# Learned estimates of DFT results for possibly hypothetical materials (not calculations)

[ML-r2SCAN+rVV10] C₁₀H₁₀ClNO (P2₁, monoclinic): ΔHf = -0.1 eV per atom
[ML-r2SCAN+U] ReCu₃Sr₄O₁₂ (C2/m, monoclinic): ΔHf = -2.0 eV per atom